Surrogate-model predictions

Within ML-predicted HSE06, the first-neighbour pair formed by an interstitial Ni atom and a single F atom replacing S in bulk 2H-WS2 is found to have a binding energy of the +1 complex of 0.29 eV.
Within ML-estimated HSE06, an O interstitial beside an Al atom occupying a Si site in β-Si3N4 (P63/m) is found to have a binding energy associated with Al_Si(0) + O_i(0) → Al_Si–O_i(0) of 0.73 eV.
Be on Mo's site next to K on Mo's site in 2H-MoS2 (P63/mmc) was studied in ML-estimated HSE06 (remark: shallow levels aren't counted), where its charge transition level (0/-1) below the conduction band minimum equals 1.09 eV.
C at an interstitial site in the first coordination shell of an extra Al atom between lattice sites in θ-Al2O3 was studied in ML-predicted HSE06 (remark: shallow levels aren't counted), where its transition level above valence band (+4/+3) equals 0.99 eV.
A complex of the As-on-P substitution and Zn on the In sublattice at nearest-neighbour separation in zinc-blende InP was studied in surrogate HSE06, where its pair binding energy (As_P(0) + Zn_In(-1) → As_P–Zn_In(-1)) equals 0.06 eV.
The F_C-Li_i complex in 4H-SiC (P63mc) was studied in ML-predicted HSE06 (remark: shallow levels aren't counted), where its ε(+4/+2) − E_V equals 0.31 eV.
Within surrogate HSE06, the B monovacancy directly beside the Fe-on-B substitution in c-BN (remark: shallow levels aren't counted) is found to have a transition level for 0/-1 relative to the VBM of 1.96 eV.
Interstitial S [-2] in WSe2 (P63/mmc) (bulk 2H) was studied in surrogate r2SCAN, where its long-range migration barrier equals 1.43 eV.
Cd substituting for Hf next to one K atom in an interstitial position in monoclinic HfO2 was studied in estimated HSE06, where its binding energy (positive if they attract) (Fermi level at the host's own trapped hole's level) equals 0.25 eV.
Nb on In's site next to a vacancy of Ga in crystalline InGaZnO4, with Ga and Zn ordered in rows was studied in surrogate HSE06 (remark: shallow levels aren't counted), where its CBM-referenced depth of ε(0/-1) equals 1.81 eV.
Within estimated HSE06, interstitial Bi diffusion in TiO2 (P42/mnm) (rutile, charge +1) is found to have a migration energy of 1.45 eV.
Within estimated r2SCAN, Ni interstitial [+2] in GaAs (zinc-blende) is found to have a long-range migration barrier of 0.58 eV.
Within estimated HSE06, Ge on Zn's site next to interstitial K in zinc-blende ZnTe is found to have a binding energy of the complex formed via Ge_Zn(0) + K_i(+1) → Ge_Zn–K_i(+1) of 0.25 eV.
The nearest-neighbour configuration of the Mo-on-Si substitution and Ni substituting for Hf in hafnon, HfSiO4 was studied in estimated HSE06 (remark: shallow levels aren't counted), where its ε(-3/-4) measured down from the conduction band edge equals 0.77 eV.
A complex of Al in place of one Hf atom and substitutional P on the Zr sublattice in HfZrO4 (Pc) (an ordered alloy) was studied in surrogate HSE06 (remark: shallow levels aren't counted), where its CBM-referenced depth of ε(0/-2) equals 1.06 eV.
Within surrogate HSE06, a Zr atom occupying a Ge site beside Cl at an O site in rutile GeO2 (P42/mnm) is found to have a binding energy at E_F = the valence band's top of -0.02 eV.
Within ML-predicted r2SCAN, diffusing Ru interstitials, q = +3 in ZrO2 (monoclinic) is found to have a migration barrier of 3.19 eV.
Within surrogate HSE06, an interstitial Co atom directly beside an extra Li atom between lattice sites in cuprite Cu2O is found to have a defect-pair binding energy for Co_i(0) + Li_i(0) → Co_i–Li_i(0) of 0.62 eV.
Within ML-HSE06, phosphorus at a silicon site next to a chromium interstitial in diamond cubic Si (Fd-3m) is found to have a binding energy for all-neutral constituents of 0.16 eV.
Within estimated HSE06, the P_O substitutional defect immediately neighbouring the F_O substitutional defect in bixbyite In2O3 (Ia-3) (remark: shallow levels aren't counted) is found to have a +4/+2 thermodynamic level below the CBM of 1.2 eV.
Within ML-estimated HSE06, an extra, interstitial Ga atom next to a Na_i interstitial in β-Ga2O3 is found to have a binding energy (positive if they attract) (Ga_i(+1) + Na_i(+1) + 2 e⁻ → Ga_i–Na_i(0)) of -0.08 eV.
Within estimated HSE06, iron in place of one boron atom paired with silicon on the arsenic site in cubic BAs is found to have an energy gain upon Fe_B(+1) + Si_As(-1) → Fe_B–Si_As(0) of 0.78 eV.
A Cu interstitial beside As in place of one N atom in wurtzite GaN was studied in estimated HSE06, where its binding energy of the neutral pair equals 0.33 eV.
A nearest-neighbor pair of substitutional iodine on the nitrogen sublattice and carbon in place of one nitrogen atom in wurtzite AlN (P63mc) was studied in ML-estimated HSE06 (remark: shallow levels aren't counted), where its +3/+2 ionization level above the VBM equals 0.05 eV.
One F atom in an interstitial position immediately neighbouring an interstitial Ni atom in diamond-cubic Ge (Fd-3m) was studied in ML-predicted HSE06, where its binding energy with pair and constituents neutral equals 0.27 eV.
Within estimated HSE06, C at an interstitial site in the first coordination shell of Na substituting for La in hexagonal La2O3 (P-3m1) is found to have a charge-conserving binding energy for Na_La(-2) + C_i(-2) → Na_La–C_i(-4) of -0.27 eV.